Machine-learning estimates for real and hypothetical materials:

ML-r2SCAN+rVV10 run on palladium(111)/molybdenum dioxide (100) interface (remark: this method failed a lab check) finished: work of adhesion (limited to the metal's work of cohesion) = 1.7 J/m²
ML-r2SCAN+rVV10 run on lanthanum(001)/calcium tungstate (001) interface (remark: this method failed a lab check) finished: work of adhesion (limited to the metal's work of cohesion) = 1.2 J/m²
ML-r2SCAN+rVV10 run on TiN(001) on ZrO2(100) (polar orthorhombic hafnia structure) (remark: this method failed a lab check) finished: work of adhesion (limited to the metal's work of cohesion) = 1.5 J/m²
ML-r2SCAN+rVV10 run on Rh(001) on BaWO4(101) (scheelite structure) (remark: this method failed a lab check) finished: work of adhesion (limited to the metal's work of cohesion) = 0.8 J/m²
ML-r2SCAN+rVV10 run on antimony(0001)/platinum silicide (011) interface (remark: this method failed a lab check) finished: work of adhesion (limited to the metal's work of cohesion) = 0.6 J/m²
ML-r2SCAN+rVV10 run on silver(111)/diniobium carbide (0001) interface (remark: this method failed a lab check) finished: work of adhesion (limited to the metal's work of cohesion) = 2.5 J/m²
ML-r2SCAN+rVV10 run on CuZn(110) on KCl(001) (rock salt structure) (remark: this method failed a lab check) finished: work of adhesion (limited to the metal's work of cohesion) = 0.30 J/m²
ML-r2SCAN+rVV10 run on tungsten(110)/rutile-type germanium dioxide (110) interface (remark: this method failed a lab check) finished: work of adhesion (limited to the metal's work of cohesion) = 2.1 J/m²
ML-r2SCAN+rVV10 run on antimony(0001)/lithium fluoride (001) interface (remark: this method failed a lab check) finished: work of adhesion (limited to the metal's work of cohesion) = 0.21 J/m²
ML-r2SCAN+rVV10 run on nickel(001)/yttrium disilicate (111) interface (remark: this method failed a lab check) finished: work of adhesion (limited to the metal's work of cohesion) = 1.3 J/m²
ML-r2SCAN+rVV10 run on tin(100)/diamond-type carbon(111) interface (remark: this method failed a lab check) finished: work of adhesion (limited to the metal's work of cohesion) = 0.6 J/m²
ML-r2SCAN+rVV10 run on platinum(001)/niobium nitride (110) interface (remark: this method failed a lab check) finished: work of adhesion (limited to the metal's work of cohesion) = 4.1 J/m²